Surrogate-model predictions

Calculations on F_O–Fe_Al in sapphire (aluminum(III) oxide) with ML-predicted HSE06 (remark: shallow levels aren't counted) yield a (3+/2+) charge transition level above the VBM of 0.03 eV. Calculations on a pair made of a Cd-on-Si substitution and a vanadium-on-Si substitution in 4H-carborundum (#186) with surrogate HSE06 (remark: shallow levels aren't counted) yield a (+/0) charge transition level above the VBM of 0.21 eV.